Within ML-HSE06+SOC, an AlGaAs (56.25% Al)/SiGe (87.5% Ge) heterostructure (substrate: Si0.5Ge0.5(110)) (remark: this method failed a lab check) is found to have an electron barrier from the first layer into the second of -0.10 eV.